Q: What does ML-r2SCAN+U give for Na2MoF6 in P-3m1?
A: The electron effective mass is 15.1 m_e.

Q: What does ML-r2SCAN+rVV10 give for tetragonal silver tetraiodomercurate(II)?
A: The electron effective mass is 0.259 m_e.

Q: What does ML-r2SCAN+U give for Cs2UOCl5 in I4mm?
A: The electron effective mass is 15.4 m_e.

Q: What does ML-r2SCAN+rVV10 give for NaH2SeI in Pmma?
A: The electron effective mass is 0.38 m_e.

Task: estimate the ML-DFT-r2SCAN result for Na3LiZr2O6 in C2/m.
Answer: electron effective mass 1.36 m_e

Task: estimate the ML-r2SCAN+rVV10 result for C7H17BaO7W in P-1.
Answer: electron effective mass 17.4 m_e

Task: estimate the ML-DFT-r2SCAN result for BaLu2CuO5 in Pnma.
Answer: electron effective mass 15.0 m_e

Q: What does ML-DFT-r2SCAN give for Mg2SeS in R-3m?
A: The electron effective mass is 0.36 m_e.

Task: estimate the ML-r2SCAN+rVV10 result for Tl2Cu2TiTe4 in C222.
Answer: electron effective mass 0.70 m_e

Task: estimate the ML-DFT-r2SCAN result for Sr3Zn3N5 in P-1.
Answer: electron effective mass 1.41 m_e

Task: estimate the ML-r2SCAN+rVV10 result for FrCsInBi in P2_1.
Answer: electron effective mass 0.45 m_e

Task: estimate the ML-r2SCAN+U result for Cu2Fe3Sb(AsO4)6 in P1.
Answer: electron effective mass 19.7 m_e